Pm-3m CoAl(111) on I41/a CaMoO4(112) by ML-r2SCAN+rVV10 with HSE06 band edges (remark: this method failed a lab check) => Schottky barrier to the conduction band 0.47 eV
P6/mmm AlB2(10-11) on C2/c Li3TaO4(010) by ML-r2SCAN+rVV10 with HSE06 band edges (remark: this method failed a lab check) => Schottky barrier to the conduction band 1.43 eV
cubic PdCu3 (100) on top of antifluorite K2Te (110) by ML-r2SCAN+rVV10 with HSE06 band edges (remark: this method failed a lab check) => Schottky barrier to the conduction band 0.65 eV
cubic ScPt (111) on top of rhombohedral CsGeI3 (11-20) by ML-r2SCAN+rVV10 with HSE06 band edges (remark: this method failed a lab check) => Schottky barrier to the conduction band 0.73 eV
TiSi2 (010) [Cmcm] on top of tetragonal AlInP2 (001) [zincblende (100)] by ML-r2SCAN+rVV10 with HSE06 band edges (remark: this method failed a lab check) => Schottky barrier to the conduction band 1.08 eV
tetragonal TiAl (110) on top of monoclinic CuNbO3 (110) by ML-r2SCAN+rVV10 with HSE06 band edges (remark: this method failed a lab check) => Schottky barrier to the conduction band 0.40 eV
P63/mmc Os(10-11) on C2/c Nb2O5(100) by ML-r2SCAN+rVV10 with HSE06 band edges (remark: this method failed a lab check) => Schottky barrier to the conduction band 0.78 eV
hexagonal TiSe (10-10) on top of perovskite LaLuO3 (100) by ML-r2SCAN+rVV10 with HSE06 band edges (remark: this method failed a lab check) => Schottky barrier to the conduction band 2.60 eV
fcc Au (111) on top of tetragonal InGaAs2 (001) [zincblende (100)] by ML-r2SCAN+rVV10 with HSE06 band edges (remark: this method failed a lab check) => Schottky barrier to the conduction band 0.26 eV
L21 Co2MnAl (100) on top of trigonal TiS2 (0001) by ML-r2SCAN+rVV10 with HSE06 band edges (remark: this method failed a lab check) => Schottky barrier to the conduction band 0.22 eV
fcc Au (111) on top of orthorhombic Ag3AsS4 (010) by ML-r2SCAN+rVV10 with HSE06 band edges (remark: this method failed a lab check) => Schottky barrier to the conduction band 0.57 eV
hexagonal Hf5Ge3 (10-10) on top of tetragonal HgI2 (001) by ML-r2SCAN+rVV10 with HSE06 band edges (remark: this method failed a lab check) => Schottky barrier to the conduction band 0.13 eV
fcc Al (111) on top of perovskite GdScO3 (001) by ML-r2SCAN+rVV10 with HSE06 band edges (remark: this method failed a lab check; 4f levels left out) => Schottky barrier to the conduction band 2.29 eV
fcc Cu (100) on top of cubic CdS (110) by ML-r2SCAN+rVV10 with HSE06 band edges (remark: this method failed a lab check) => Schottky barrier to the conduction band 0.15 eV
β-W (111) on top of trigonal CaCd2Sb2 (0001) by ML-r2SCAN+rVV10 with HSE06 band edges (remark: this method failed a lab check) => Schottky barrier to the conduction band 0.31 eV
α2-Ti3Al (10-10) on top of rhombohedral Al2O3 (0001) by ML-r2SCAN+rVV10 with HSE06 band edges (remark: this method failed a lab check) => Schottky barrier to the conduction band 3.54 eV
hexagonal Zr (0001) on top of orthorhombic GeSe (100) by ML-r2SCAN+rVV10 with HSE06 band edges (remark: this method failed a lab check) => Schottky barrier to the conduction band 0.37 eV
cubic TbHg (111) on top of trigonal PtS2 (0001) by ML-r2SCAN+rVV10 with HSE06 band edges (remark: this method failed a lab check; 4f levels left out) => Schottky barrier to the conduction band 0.66 eV
Fm-3m HfB12(110) on P63mc CuI(0001)B, fit 3 by ML-r2SCAN+rVV10 with HSE06 band edges (remark: this method failed a lab check) => Schottky barrier to the conduction band 1.90 eV
orthorhombic Cu3Ge (100) on top of cubic Ba2MgWO6 (111) by ML-r2SCAN+rVV10 with HSE06 band edges (remark: this method failed a lab check) => Schottky barrier to the conduction band 1.51 eV
L12 NbRh3 (100) on top of cubic In2O3 (100) by ML-r2SCAN+rVV10 with HSE06 band edges (remark: this method failed a lab check) => Schottky barrier to the conduction band -0.29 eV
hexagonal LiPd (10-11) on top of SiO2 (101) [P41212] by ML-r2SCAN+rVV10 with HSE06 band edges (remark: this method failed a lab check) => Schottky barrier to the conduction band 2.40 eV
P63/mmc Sr(10-11) on P-62m NaO(10-10) by ML-r2SCAN+rVV10 with HSE06 band edges (remark: this method failed a lab check) => Schottky barrier to the conduction band 0.70 eV
Pm-3m TmIn3(111) on R-3m Sb2Te3(0001) by ML-r2SCAN+rVV10 with HSE06 band edges (remark: this method failed a lab check; 4f levels left out) => Schottky barrier to the conduction band -0.33 eV